A fitted model's guesses for materials that may not exist (not simulated directly)

an ML model of the study of adsorption in HSE06 (starting from r2SCAN+rVV10's structures) gives trigonal GaSc2Mg12Hf4Ge5 (0001) in P-31m an adsorption energy of CO by HSE06 of -1.31 eV. ML-r2SCAN predicts that hexagonal NiPaAs (0001) in P-6m2 has a work function of 3.58 eV. ML-r2SCAN+rVV10 gives La(111) on PdSi(011) (MnP structure) (remark: this method failed a lab check) a work of separation of 3.09 J/m². ML-HSE06 gives PbGeP4N8 in Pc an estimated band gap of 4.14 eV. ML-r2SCAN predicts that one cobalt and one platinum atom with their lattice sites swapped in rhombohedral Pt2Co in R-3m (charge: 0) has an energy to exchange two nearby atoms of 0.48 eV. ML-r2SCAN+rVV10 with HSE06 band edges predicts that the NbSe2/ML HfS2 junction (remark: this method failed a lab check) has an electron barrier of 0.83 eV. ML-r2SCAN+D3 predicts that amorphous As16Ge23S61 (remark: a learned potential made the glass) has an estimated gap without tail states of 2.21 eV. ML-r2SCAN gives tetragonal Cu2YSi2 in I4/mmm a resistivity at 300 K of 9.4 μΩ cm. ML-r2SCAN gives the V_Ga^0 defect in perovskite GaGdO3 (Ga-rich) a formation energy of 9.34 eV. ML-r2SCAN gives monoclinic Au2GeMoO6 in C2 a formation energy of -1.29 eV per atom. ML-r2SCAN+rVV10 predicts that monoclinic C12H10BaY2O8 in P2/c has a mean electron effective mass of 4.3 electron masses. ML-HSE06 predicts that monoclinic BaO2 (111) in C2/c (from the bulk band edges) has an ionization potential of 4.58 eV.